# Machine-learning estimates for possibly hypothetical materials

When monoclinic Ag<sub>2</sub>GeMgO<sub>4</sub> (space group Pc, No. 7) is calculated with ML-hybrid DFT (HSE06), the estimated bandgap is 2.1 eV.

We ran ML-r2SCAN with HSE06's shift on amorphous As<sub>0.44</sub>Te<sub>0.4</sub>Se<sub>0.16</sub> (remark: a learned potential made the glass; this method failed a lab check) and found that its estimated E<sub>Tauc</sub> is 0.8 eV.

When triclinic BeMn<sub>4</sub>S<sub>6</sub> (space group P-1, No. 2) is calculated with ML-DFT (r2SCAN), the ΔH<sub>f</sub> is -1.0 eV atom⁻¹.

When rhombohedral Al<sub>4</sub>As<sub>2</sub>CsGa<sub>7</sub>Ge<sub>4</sub>S<sub>2</sub> (space group R-3m, No. 166) is calculated with ML-r2SCAN+rVV10, the modulus of rigidity is 41 GPa.

We ran ML-DFT (r2SCAN) on Ba2RhAlO6 (space group Fm-3m) and found that its estimated bandgap is 0.0 eV.

We ran ML-r2SCAN+rVV10 on amorphous Ge<sub>0.24</sub>Si<sub>0.17</sub>Te<sub>0.3</sub>Se<sub>0.29</sub> (remark: a learned potential made the glass) and found that its E<sub>form</sub> is -0.1 eV atom⁻¹.

When La3Se4 on 6H-SiC(0001) is calculated with ML-r2SCAN with HSE06 band edges (remark: this method failed a lab check), the Schottky barrier Φ<sub>n</sub> is 0.4 eV.

We ran ML-r2SCAN with HSE06 band edges on O on P's site in Li3P7 (space group P212121) (remark: further charges may be stable) and found that its (+1/0) charge transition level above the VBM is 1.0 eV.